Sr4CuAlS6 (space group I4mm); ML-r2SCAN+rVV10; density: 3.72 g/cm³
Ti-Nb-Ni compound Ti3Nb4Ni9 (space group P63/mmc, No. 194); ML-r2SCAN; density: 8.26 g/cm³
Y-Rh-In-Ga compound YRhIn4Ga (space group P4/mmm, No. 123); ML-r2SCAN; density: 7.79 g/cm³
C14H12F2N4S2 (space group P-1); ML-r2SCAN+rVV10; density: 1.61 g/cm³
NaTaB2O6 (space group Cmc21); ML-r2SCAN; density: 4.44 g/cm³
molybdenum ruthenium germanide MoRu3Ge2 (space group P4/mmm, No. 123); ML-r2SCAN; density: 10.9 g/cm³
Ru-Rh-Al compound RuRhAl (space group P3m1, No. 156); ML-r2SCAN; density: 9.4 g/cm³
Cs2LiAlSb2 (space group Ibam); ML-r2SCAN+rVV10; density: 4.45 g/cm³
zirconium aluminum tin nitride Zr4AlSnN2 (space group P-6m2, No. 187); ML-r2SCAN; density: 6.69 g/cm³
Ce-Ni-Sn compound CeNi2Sn2 (space group I4/mmm, No. 139); ML-r2SCAN; density: 8.14 g/cm³
Gd-Pd-Ga compound Gd4PdGa12 (space group Im-3m, No. 229); ML-r2SCAN; density: 8.15 g/cm³
La4Mg6Al6Zn5Pt3 (space group Pnma, No. 62); ML-r2SCAN; density: 6.12 g/cm³
vanadium neodymium selenide V3NdSe9 (space group Cc, No. 9); ML-r2SCAN; density: 4.80 g/cm³
W-Pd-Pt compound W2PdPt3 (space group Pmm2, No. 25); ML-r2SCAN; density: 19.1 g/cm³
C10H9BrK2O4 (space group P21/c); ML-r2SCAN+rVV10; density: 1.90 g/cm³
LaLi2Si2 (space group I4/mmm); ML-r2SCAN; density: 3.61 g/cm³